At the ML-r2SCAN+rVV10 level, Ag2Cr2SiS6 (C2/m) shows an electron effective mass of 2.27 electron masses.
At the ML-r2SCAN+rVV10 level, Cd2InBi3F16 (P-42m, tetragonal) shows an electron effective mass of 1.19 electron masses.
At the ML-r2SCAN level, AcMoO4F (P21/c) shows an electron effective mass of 5.3 electron masses.
According to ML-r2SCAN+U+rVV10, RbFe2SnCl8 (P1, triclinic) has an electron effective mass of 29 electron masses.
At the ML-r2SCAN level, Li6BeBr8 (Fm-3m, cubic) shows an electron effective mass of 0.44 electron masses.
According to ML-r2SCAN+U, Mn3GaP4C4O6 (R-3) has an electron effective mass of 2.51 electron masses.
According to ML-r2SCAN, Hf15TiO9N15 (R3, rhombohedral) has an electron effective mass of 2.16 electron masses.
According to ML-r2SCAN+rVV10, Ca6N3HBr2 (P-3m1, trigonal) has an electron effective mass of 0.99 electron masses.
According to ML-r2SCAN, Li4MgO3 (Cc, monoclinic) has an electron effective mass of 0.56 electron masses.
According to ML-HSE06 with spin-orbit coupling where it matters, over all directions, Ba4Zn2GeTe2S6 (P2_1/m, monoclinic) has an electron effective mass of 0.52 electron masses.
According to ML-r2SCAN+rVV10, HgGe2F4 (R-3m, rhombohedral) has an electron effective mass of 0.53 electron masses.
According to ML-r2SCAN, CaHf7Ge6P4O31 (P4_2/mcm, tetragonal) has an electron effective mass of 2.27 electron masses.
At the ML-r2SCAN+rVV10 level, NaGdMg3B2I16 (P-3, trigonal) shows an electron effective mass of 10.3 electron masses.
According to ML-r2SCAN, MgNiSnO4 (P4_122, tetragonal) has an electron effective mass of 0.34 electron masses.
At the ML-r2SCAN+rVV10 level, Re2O5(SeO4)2 (Pba2, orthorhombic) shows an electron effective mass of 8.0 electron masses.
According to ML-r2SCAN, Y2ZrSn2W2I2O14 (P-1, triclinic) has an electron effective mass of 1.57 electron masses.
According to ML-r2SCAN, LiZn2AlS4 (I-42m, tetragonal) has an electron effective mass of 0.28 electron masses.
According to ML-r2SCAN+rVV10, BeCd3Te4 (P-4m2, tetragonal) has an electron effective mass of 0.138 electron masses.
At the ML-r2SCAN level, Ba4ZrW2O12 (R-3m, rhombohedral) shows an electron effective mass of 1.52 electron masses.
According to ML-r2SCAN, Ni2TiF8 (Cmme, orthorhombic) has an electron effective mass of 16.6 electron masses.
According to ML-r2SCAN+rVV10, RbScTe2 (R-3m, rhombohedral) has an electron effective mass of 0.67 electron masses.
According to ML-r2SCAN, AlMo2(BO3)3 (P-3, trigonal) has an electron effective mass of 6.1 electron masses.
According to ML-r2SCAN, NaCeZn2H8 (R-3) has an electron effective mass of 29 electron masses.
According to ML-r2SCAN, PbCrO4 (Pnma, orthorhombic) has an electron effective mass of 2.8 electron masses.